P6/mmm TaB2(10-11) on R-3m CaGa2As2(11-20)
functional: ML-r2SCAN+rVV10
remark: this method failed a lab check
work of separation: 1.37 J m⁻²